Rough figures, taken from calculations and perturbed at random

Compound	Case	Theory	Remark	Result
wurtzite GaN	complex of a vacant gallium site and a nitrogen vacancy	approximate HSE06	-	binding energy (positive if they attract) (between neutral defects) 3.93 eV
zinc-blende GaAs	C on the As sublattice as a nearest neighbour of In at a site normally held by Ga	approximate HSE06	-	complex binding energy for total charge -1 0.12 eV
monoclinic HfO2	complex of substitutional Si on the Hf site and Lu at a site normally held by Hf at nearest-neighbour separation	approximate HSE06	the host may rearrange around Lu_Hf–Si_Hf(+1)	binding energy (positive if they attract) (Fermi level at the host's own trapped hole's level) 0.65 eV
wurtzite AlN	substitutional Mg on the Al site directly beside Be substituting for Al	approximate HSE06	-	binding energy (positive if they attract) (between neutral defects) 0.38 eV
silicon	In_Si-P_Si pair	approximate HSE06	-	binding energy (positive if they attract) (between neutral defects) 1.78 eV
4H-SiC	substitutional scandium on the silicon sublattice beside substitutional fluorine on the carbon sublattice	approximate HSE06	-	binding energy (positive if they attract) (Fermi level at mid-gap) 1.89 eV
monoclinic ZrO2	nearest-neighbour pair of one Mg atom in place of a host Zr atom and the H interstitial	approximate HSE06	-	complex binding energy, Mg_Zr(-2) + H_i(-1) → Mg_Zr–H_i(-3) -0.11 eV
α-Al2O3	Hf on Al's site next to a vacancy of O	approximate HSE06	-	binding energy of the +3 complex -1.21 eV